# Predictions of a model fitted to DFT for possibly hypothetical materials

Within ML-r2SCAN+rVV10 shifted to the HSE06 gap, Li2Ge3Br8 [C2/m] is found to have an absorption threshold for vertical transitions at α = 10 μm⁻¹ of 3.87 eV.